Estimates for ideal, clean interfaces

| crystal | theory | remark | work of separation [J/m²] |
|---|---|---|---|
| P4/mbm Ta3B2(111) on P-3m1 ZrTe2(0001) | ML-estimated r2SCAN+rVV10 | - | 1.51 |
| cubic bismuth ruthenate (100)/orthorhombic GeAsSe(001) interface | ML-estimated r2SCAN+rVV10 | this method failed a lab check: work of separation | 0.62 |